Neural-network predictions for materials that may not exist

Task: estimate the ML-r2SCAN+rVV10 result for Cu(001) on Pt2Si(101) (ThH2 structure) (remark: this method failed a lab check).
Answer: interfacial work of separation 2.9 J m-2

Q: What does ML-r2SCAN+rVV10 give for Bi(0001) on VSi2(11−21) (C40 structure) (remark: this method failed a lab check)?
A: The interfacial work of separation is 0.9 J m-2.

Q: What does ML-r2SCAN+rVV10 give for Fe(110) on Ca-ended CaSnO3(010) (orthorhombic perovskite structure) (remark: this method failed a lab check)?
A: The interfacial work of separation is 1.3 J m-2.

Task: estimate the ML-r2SCAN+rVV10 result for Ag(001) on NbB(111) (CrB structure) (remark: this method failed a lab check).
Answer: interfacial work of separation 2.5 J m-2